Calculated results with some random noise added

| crystal | space group | case | theory | remark | result |
|---|---|---|---|---|---|
| low quartz (silica) | - | zirconium–gallium defect pair (Zr(Si)–Ga(Si)) | approximate HSE06 | the host may rearrange around Ga_Si–Zr_Si(+1) | binding energy of the complex for Ga(Si)⁺ + Zr(Si)⁰ → (Ga(Si)–Zr(Si))⁺ (positive means attraction) 0.21 eV |
| 4H-silicon carbide | - | phosphorus–phosphorus defect pair (P(Si)–P(C)) | approximate HSE06 | - | binding energy of the complex for neutral defects (positive means attraction) 0.91 eV |
| polar orthorhombic hafnium oxide | Pca2₁, no. 29 | vacancy–silicon defect pair (Va(Hf)–Si(Hf)) | approximate HSE06 | Si_Hf–v_Hf(-4) may not be converged; v_Hf(-4) may not be converged; v_Hf can rearrange into a lower defect | binding energy of the complex for E_F at the CBM (positive means attraction) -0.82 eV |
| carbon | Fd3̄m, no. 227 | phosphorus–magnesium defect pair (P(C)–Mg(C)) | approximate HSE06 | - | binding energy of the complex for Mg(C)⁻ + P(C)⁺ → (Mg(C)–P(C))⁰ (positive means attraction) 1.76 eV |
| ordered Hf₀.₅Zr₀.₅O₂ | Pc, no. 7 | strontium–carbon defect pair (Sr(Hf)–C(O)), modeled as an ordered alloy | approximate HSE06 | - | binding energy of the complex for C(O)²⁺ + Sr(Hf)²⁻ → (C(O)–Sr(Hf))⁰ (positive means attraction) 1.38 eV |
| rutile germanium dioxide | P4₂/mnm, no. 136 | silicon–arsenic defect pair (Si(Ge)–As(Ge)) | approximate HSE06 | - | binding energy of the complex for As(Ge)⁻ + Si(Ge)⁰ → (As(Ge)–Si(Ge))⁻ (positive means attraction) 0.54 eV |
| alpha-gallium nitride | - | hydrogen–boron defect pair (Hᵢ–B(Ga)) | approximate HSE06 | - | binding energy of the complex for B(Ga)⁰ + Hᵢ⁺ → (B(Ga)–Hᵢ)⁺ (positive means attraction) 1.68 eV |
| zinc-blende Si₀.₅Ge₀.₅ | - | vacancy–boron defect pair (Va(Ge)–B(Ge)), modeled as an ordered alloy | approximate HSE06 | B_Ge–v_Ge(0) can rearrange into a lower defect; v_Ge(0) can rearrange into a lower defect | binding energy of the complex for neutral defects (positive means attraction) 0.83 eV |
| IGZO | P2/m, no. 10 | oxygen–hafnium defect pair (Oᵢ–Hf(In)), modeled as an ordered alloy | approximate HSE06 | - | binding energy of the complex for Hf(In)⁺ + Oᵢ⁺ → (Hf(In)–Oᵢ)²⁺ (positive means attraction) -0.14 eV |
| wurtzite aluminum nitride | P6₃mc, no. 186 | oxygen–oxygen defect pair (O(N)–O(N)) | approximate HSE06 | - | binding energy of the complex for E_F at midgap (positive means attraction) -0.74 eV |
| monoclinic zirconia | P2₁/c, no. 14 | oxygen–chlorine defect pair (Oᵢ–Cl(O)) | approximate HSE06 | - | binding energy of the complex for Cl(O)⁺ + Oᵢ⁰ → (Cl(O)–Oᵢ)⁺ (positive means attraction) 0.08 eV |
| cubic yttrium oxide | - | silicon–nitrogen defect pair (Si(Y)–N(O)) | approximate HSE06 | - | binding energy of the complex for N(O)⁰ + Si(Y)⁺ → (N(O)–Si(Y))⁺ (positive means attraction) 0.67 eV |
| disilicon dinitride oxide | Cmc2₁, no. 36 | fluorine–aluminum defect pair (F(O)–Al(Si)) | approximate HSE06 | - | binding energy of the complex for E_F at the CBM (positive means attraction) -0.52 eV |
| diamond-cubic germanium | Fd3̄m, no. 227 | fluorine–silicon defect pair (Fᵢ–Si(Ge)) | approximate HSE06 | - | binding energy of the complex for neutral defects (positive means attraction) -0.26 eV |
| bixbyite In2O3 | Ia-3 | Ti on In's site next to a vacancy of In | approximate HSE06 | the host may rearrange around Ti_In–v_In(+2); the host may rearrange around v_In(+1) | binding energy of the complex for Ti(In)⁺ + Va(In)⁺ → (Ti(In)–Va(In))²⁺ (positive means attraction) 0.03 eV |
| magnesium oxide | Fm3̄m, no. 225 | sodium–lithium defect pair (Na(Mg)–Li(Mg)) | approximate HSE06 | - | binding energy of the complex for Li(Mg)⁰ + Na(Mg)⁰ → (Li(Mg)–Na(Mg))⁰ (positive means attraction) 0.39 eV |
| beta-silicon nitride | - | germanium–boron defect pair (Ge(Si)–B(Si)) | approximate HSE06 | - | binding energy of the complex for B(Si)⁰ + Ge(Si)⁰ → (B(Si)–Ge(Si))⁰ (positive means attraction) 0.02 eV |
| α-alumina | - | hydrogen–vacancy defect pair (Hᵢ–Va(Al)) | approximate HSE06 | v_Al can rearrange into a lower defect | binding energy of the complex for Va(Al)³⁻ + Hᵢ⁺ → (Va(Al)–Hᵢ)²⁻ (positive means attraction) 2.55 eV |
| diamond cubic silicon | Fd3̄m, no. 227 | silicon–aluminum defect pair (Siᵢ–Al(Si)) | approximate HSE06 | Al_Si–Si_i(+1) has rearranged away from the named sites | binding energy of the complex for E_F at midgap (positive means attraction) 2.01 eV |
| 2H-tungsten diselenide | - | tungsten divacancy (Va(W)–Va(W)) | approximate HSE06 | the host may rearrange around v_W–v_W(-1) | binding energy of the complex for Va(W)⁻ + Va(W)⁰ → (Va(W)–Va(W))⁻ (positive means attraction) 2.48 eV |
| tetragonal strontium titanate | - | vacancy–lanthanum defect pair (Va(Sr)–La(Sr)) | approximate HSE06 | sensitive to the host's soft mode; the perfect host can distort, which the reference lacks; La_Sr–v_Sr(+1) has rearranged away from the named sites; the host may rearrange around La_Sr–v_Sr(+1); the host may rearrange around v_Sr(0) | binding energy of the complex for La(Sr)⁺ + Va(Sr)⁰ → (La(Sr)–Va(Sr))⁺ (positive means attraction) 0.01 eV |
| cubic gallium arsenide | - | silicon–sulfur defect pair (Si(As)–S(As)) | approximate HSE06 | - | binding energy of the complex for E_F at midgap (positive means attraction) 0.4 eV |
| cubic zinc telluride | - | chlorine–aluminum defect pair (Cl(Te)–Al(Zn)) | approximate HSE06 | the host may rearrange around Al_Zn–Cl_Te(0); Al_Zn–Cl_Te can rearrange into a lower defect; the host may rearrange around Cl_Te(-1) | binding energy of the complex for Al(Zn)⁺ + Cl(Te)⁻ → (Al(Zn)–Cl(Te))⁰ (positive means attraction) 0.85 eV |
| rutile TiO2 | P42/mnm | F on O's site next to Mg on Ti's site | approximate HSE06 | sensitive to the host's soft mode | binding energy of the complex for neutral defects (positive means attraction) 2.26 eV |
| zinc-blende cadmium telluride | F4̄3m, no. 216 | hydrogen–vacancy defect pair (Hᵢ–Va(Te)) | approximate HSE06 | - | binding energy of the complex for Va(Te)⁰ + Hᵢ⁺ → (Va(Te)–Hᵢ)⁺ (positive means attraction) 1.57 eV |
| wurtzite zinc oxide | P6₃mc, no. 186 | silicon–copper defect pair (Si(Zn)–Cu(Zn)) | approximate HSE06 | - | binding energy of the complex for neutral defects (positive means attraction) 0.75 eV |
| cassiterite (tin dioxide) | - | indium–aluminum defect pair (In(Sn)–Al(Sn)) | approximate HSE06 | - | binding energy of the complex for neutral defects (positive means attraction) 0.4 eV |
| zircon-type hafnium silicate | - | oxygen–hafnium divacancy (Va(O)–Va(Hf)) | approximate HSE06 | v_Hf–v_O(-4) may not be converged; v_Hf(-4) may not be converged | binding energy of the complex for Va(Hf)⁴⁻ + Va(O)⁰ → (Va(Hf)–Va(O))⁴⁻ (positive means attraction) 0.48 eV |